Hf2C3 (space group Pnma), (021) surface; ML-RPBE; adsorption energy of atomic oxygen at the GGA-RPBE level: -1.35 eV
a-Zr0.62Y0.38O1.81; ML-r2SCAN (remark: a learned potential made the glass); zero-frequency dielectric constant: 22.1
In2PbPoTe2 (space group I4/mmm, #139); ML-r2SCAN+rVV10; formation enthalpy: -0.35 eV/atom
Si2H2N4O3 (space group P21/c, #14); ML-r2SCAN+rVV10; valence-band hole effective mass: 5.9 m0
P63/mmc La(0001) on Pnma BiCuS2(001); ML-r2SCAN+rVV10 with HSE06 band edges (remark: this method failed a lab check); electron barrier height: 0.06 eV
Si2GeBiAsO9 (space group R3), F on O's site; ML-r2SCAN with HSE06 band edges (remark: further charges may be stable); (0/−1) level relative to the valence band maximum: 3.47 eV
CdLaRaPSe2 (space group Cmcm, #63); ML-DD-r2SCANH; predicted electronic band gap: 2.08 eV
(11-20)-oriented Au3Ti2Hf3 surface (space group P63/mcm, #193); ML-r2SCAN; surface formation energy: 1.98 J/m^2
Nb2YB6 (space group Cmmm, #65); ML-r2SCAN; formation enthalpy: -0.76 eV/atom
NbIBr4 (space group P-6, #174); ML-HSEsol; predicted electronic band gap: 1.84 eV
Zr9S2 (space group I41/amd), S and Zr on each other's sites, charge: 0; ML-r2SCAN; antisite pair formation energy (nearby sites): 2.35 eV
a-B31C51N18 (mass density 2.186 g cm⁻³); ML-r2SCAN+rVV10 (remark: a learned potential made the glass); formation energy: 0.02 eV/atom